# Values estimated by a neural network for materials that may not exist (not simulated directly)

Calculations on LuOs₂Ag₂ in I4/mmm, No. 139 with ML-r2SCAN, quasi-harmonic to first order yield a r²SCAN orientation-averaged coefficient of linear thermal expansion at 300 K of 10 10⁻⁶/K.

Calculations on YIn₃SbAu₁₁ in Pmmn, No. 59 with ML-r2SCAN meta-GGA yield an αV/3 at 300 K of 18 10⁻⁶/K.

Calculations on Zn₄Te₃Se in R3m, No. 160 with ML-r2SCAN meta-GGA yield an αV/3 at 300 K of 9 10⁻⁶/K.

Calculations on C₁₃H₁₈O₂ in P1̄, No. 2 with ML-r2SCAN, quasi-harmonic to first order yield a r²SCAN orientation-averaged coefficient of linear thermal expansion at 300 K of 25 10⁻⁶/K.

Calculations on SrY₂MgO₅ in C2/m, No. 12 with ML-r2SCAN meta-GGA yield an αV/3 at 300 K of 11 10⁻⁶/K.

With ML-r2SCAN meta-GGA, we obtain for Hf9Zr3Sb4S16 in I-42m an αV/3 at 300 K of 10 10⁻⁶/K.

Calculations on Y₂TiS₃ in P3̄m1, No. 164 with ML-r2SCAN, quasi-harmonic to first order yield a r²SCAN orientation-averaged coefficient of linear thermal expansion at 300 K of 11 10⁻⁶/K.

Calculations on La₄HfTiS₆O₄ in P2₁/m, No. 11 with ML-r2SCAN meta-GGA yield an αV/3 at 300 K of 11 10⁻⁶/K.

Calculations on TeSn₂ in P6₂22, No. 180 with ML-r2SCAN, quasi-harmonic to first order yield a r²SCAN orientation-averaged coefficient of linear thermal expansion at 300 K of 19 10⁻⁶/K.

Calculations on LaY₂P₃ in P3̄m1, No. 164 with ML-r2SCAN, quasi-harmonic to first order yield a r²SCAN orientation-averaged coefficient of linear thermal expansion at 300 K of 9 10⁻⁶/K.

With ML-r2SCAN+rVV10, we obtain for BaFe₂GeSe₆ in C2/c, No. 15 an αV/3 at 300 K of 13 10⁻⁶/K.

With ML-r2SCAN, quasi-harmonic to first order, we obtain for Fe3Ni2 in C2/m a r²SCAN orientation-averaged coefficient of linear thermal expansion at 300 K of 12 10⁻⁶/K.